ML-HSE06 hybrid DFT gives triclinic ordered TlGa0.5In0.5O3 (space group P1) an estimated band gap of 1.29 eV. ML-r2SCAN with HSE06 band edges predicts that Sr_i in orthorhombic SrAs2O6 (space group Aea2) (growth conditions most conducive to defect formation) (remark: further charges may be stable) has a formation energy with Fermi level in mid gap of 3.12 eV. ML-HSE06 hybrid DFT predicts that monoclinic TlMnF4 (space group C2/c) has an estimated band gap of 3.36 eV. ML-r2SCAN meta-GGA predicts that orthorhombic NaGeB6 (space group Cmce) (at T = 300 K) has an isotopically pure lattice thermal conductivity of 21.2 W/(m K). ML-r2SCAN+rVV10 gives Bi3InTe4 (space group Pm) a shear modulus of 15.0 GPa. ML-HSE06, on the structure from r2SCAN predicts that HfSn3BiAuO10 (space group P2) has an electronic permittivity in HSE06 of 4.53. ML-HSE06 hybrid DFT predicts that W on Hf's site in CaHfS3 (space group Pnma) (remark: further charges may be stable) has a transition level above valence band (0/-1) of 1.74 eV. ML-r2SCAN+rVV10 gives zircon-type HfSiO4(110) covered by cubic Rb2S(111) (remark: this method failed a lab check) a work of separation of 0.22 J/m². ML-r2SCAN meta-GGA predicts that Si2HN3 (space group P212121) has a mean electron mass of 0.59 m_e. an ML model of a dielectric-dependent hybrid+SOC gives β-Al1.5In0.25Ga0.25O3/β-Al0.75Ga1.25O3 on β-Al1.5Ga0.5O3(−201) (remark: this method failed a lab check) an electron barrier from the first layer into the second of -0.35 eV. ML-r2SCAN meta-GGA gives rhombohedral Ba3SrSiSn4O14 (space group R3m) an electronic permittivity by r2SCAN of 3.93. ML-r2SCAN meta-GGA gives orthorhombic Ru5Ga2 (space group Cmcm) an energy of formation of -0.08 eV/atom. ML-r2SCAN+rVV10 gives amorphous Ti70La14Si10Hf6 oxide (remark: a learned potential made the glass) a formation energy of -3.40 eV/atom. ML-r2SCAN meta-GGA predicts that glassy Ga0.71Ti0.29O0.96N0.45 (remark: a learned potential made the glass) has a formation energy of -1.91 eV/atom. ML-r2SCAN meta-GGA predicts that the (110) orthorhombic Ca3ZnFeSe5 surface (space group Cmmm) has an ionization energy of 4.32 eV. ML-r2SCAN meta-GGA gives tetragonal Ac4Pd2ThTe8 (space group I-4) a mean lattice thermal conductivity with one isotope of each element at 300 K by the Boltzmann equation in r2SCAN of 0.64 W/(m K). ML-r2SCAN meta-GGA predicts that tetragonal ZnGa11 (space group I4/mmm) has an estimated band gap of 0.00 eV. ML-r2SCAN meta-GGA predicts that hexagonal Y3Cu7Ni (space group P-62m) has a phonon-limited resistivity at 300 K of 29.8 μΩ cm. ML-r2SCAN meta-GGA gives tetragonal TaNi2Pt (space group P4_2/mmc) a plasma frequency of 3.55 eV. ML-r2SCAN+rVV10 with HSE06 band edges predicts that the orthorhombic Sc2Se3(001)/cubic Y2Ti2O7(100) interface has a valence offset (film less substrate) of 2.70 eV. ML-r2SCAN+rVV10 with HSE06 band edges gives the monoclinic SrBi2O4(100)/rhombohedral MgB9N(10-11) interface, lattice match 2 a valence offset (film less substrate) of -1.83 eV. ML-r2SCAN meta-GGA predicts that Rb3Pb2PaO6 (space group P-3m1) has an energy of formation of -2.20 eV/atom. ML-r2SCAN meta-GGA gives AgSeO4 (space group C2/c) (remark: without LO-TO splitting) a top optical phonon of 854 cm-1. ML-r2SCAN meta-GGA predicts that orthorhombic CoPdP (space group Pnma) has a plasma frequency of 2.28 eV.